# Predictions of a model fitted to DFT

According to ML-r2SCAN+rVV10, C14H21Mg3OS [P-1] has an effective mass of a hole (m*_h) of 9 m_0. According to ML-r2SCAN+rVV10, Na3SmCl6 [R-3] (remark: 4f levels left out) has a predicted E_gap of 5.7 eV. According to ML-HSE06 with spin–orbit coupling, GaAs/In0.625Ga0.375As0.6875Sb0.3125, (001) orientation, at the in-plane lattice constant of GaSb (remark: this method failed a lab check) has a conduction band step from GaAs to In0.625Ga0.375As0.6875Sb0.3125 of 0.0 eV. At the ML-r2SCAN+rVV10 level, CuPd(110) on NbSi2(11−21) (C40 structure) (remark: this method failed a lab check) shows a reversible work per unit area to separate the interface into two free surfaces of 3.8 J/m2.